Neural-network predictions for possibly hypothetical materials (not first-principles results).

When SrLi3Y2CuPd5 (P6_3mc) is calculated with ML-r²SCAN, the E_form is -0.60 eV per atom.
We ran ML-r2SCAN+rVV10 on SiBON glass (29.8 at.% Si, 7.9 at.% B, 44.3 at.% O and 18.1 at.% N) (remark: a learned potential made the glass) and found that its modulus of elasticity is 95 GPa.
We ran ML-r²SCAN on the (10-11) facet of Ca2NiIr3 (R-3m) and found that its workfunction is 2.70 eV.
We ran ML-r²SCAN on lanthanum in rhodium at 900 K and found that its intergranular segregation free energy is -1.78 eV.
When amorphous Ge55As16Se29 is calculated with an ML model of a learned potential, the specific mass is 4.76 g/cm³.
We ran ML-r2SCAN+rVV10 with HSE06 band edges on a vanadium-on-W substitution in ordered W0.875Mo0.125Se2 (P-6m2) (remark: further charges may be stable) and found that its transition level ε(0/-) measured from the VBM is 0.18 eV.
We ran ML-r2SCAN+rVV10 on aluminum germanium oxide glass (Ge/(Al+Ge) = 0.44) (remark: a learned potential made the glass) and found that its gravimetric density is 3.82 g/cm³.
When W2GaPd3 (Pmm2) is calculated with ML-r²SCAN, the E_form is -0.15 eV per atom.
When HfBON glass (31.3 at.% Hf, 6.4 at.% B, 42.3 at.% O and 19.9 at.% N) is calculated with ML-r2SCAN+rVV10 (remark: a learned potential made the glass), the gravimetric density is 8.98 g/cm³.
When LiNi(SeO4)F (P-1) is calculated with ML-r2SCAN+U (remark: without LO-TO splitting), the maximum zone-center phonon frequency (no LO-TO splitting) is 899 cm^-1.
We ran ML-HSE06 with spin–orbit coupling on the InPSb (Sb content 6.25%)/In0.375Al0.5625Ga0.0625As heterojunction grown on InP(001) (remark: this method failed a lab check) and found that its conduction band lineup (In0.375Al0.5625Ga0.0625As measured from InP0.9375Sb0.0625) is 0.36 eV.
We ran ML-HSE06 on the (010) surface of MgCd2S3 (Cc) (from the bulk band edges) and found that its ionisation energy is 6.95 eV.
We ran ML-HSE06 on Na2LaYSn2 (P2_1/c) and found that its predicted E_gap is 0.22 eV.
When aluminum hafnium lanthanum oxide glass (Hf/(Al+Hf+La) = 0.31, La/(Al+Hf+La) = 0.29) is calculated with ML-r2SCAN with HSE06's shift (remark: a learned potential made the glass; this method failed a lab check), the predicted Eg (Tauc) is 5.75 eV.
When SrAgSn3 (I4mm) is calculated with ML-r²SCAN, the shear modulus G is 11.9 GPa.
When Y7CaPd40Ga8 (I4/mmm) is calculated with ML-r²SCAN, the E_form is -0.75 eV per atom.
When amorphous Si82Mg18 oxynitride with 77% N is calculated with ML-r2SCAN with HSE06's shift (remark: a learned potential made the glass; this method failed a lab check), the predicted Eg (Tauc) is 4.77 eV.
When the In0.625Al0.375As0.75P0.25/Hg0.375Mg0.625S0.5625Se0.4375 heterojunction grown on InP(001) is calculated with ML-HSE06 with spin–orbit coupling (remark: this method failed a lab check), the conduction band lineup (Hg0.375Mg0.625S0.5625Se0.4375 measured from In0.625Al0.375As0.75P0.25) is -0.31 eV.
When Pmc2_1 AlInN2(010) [wurtzite (10-10)] covered by Fm-3m YSb(100) is calculated with ML-r2SCAN+rVV10 with HSE06 band edges (remark: this method failed a lab check), the n-type barrier height is 0.66 eV.
We ran ML-r2SCAN+rVV10 with HSE06 band edges on a film of Fm-3m CaO(100) on Pnma YCuS2(001) and found that its valence band lineup (CaO measured from YCuS2) is -0.36 eV.
When Mg4N2Te (Fd-3m) is calculated with ML-HSEsol (remark: without LO-TO splitting), the maximum zone-center phonon frequency (no LO-TO splitting) is 629 cm^-1.
We ran ML-PBEsol on Sr7In16HgO48 (P-31m) and found that its E_form is -1.38 eV per atom.
When Ir12Si8TeS3 (P21/m) is calculated with ML-r²SCAN, the E_form is -0.59 eV per atom.
When Si0.375Ge0.625/AlAs0.5625Sb0.4375 on InAs0.125P0.875(001) is calculated with ML-HSE06 with spin–orbit coupling (remark: this method failed a lab check), the valence band lineup (Si0.375Ge0.625 measured from AlAs0.5625Sb0.4375) is 0.59 eV.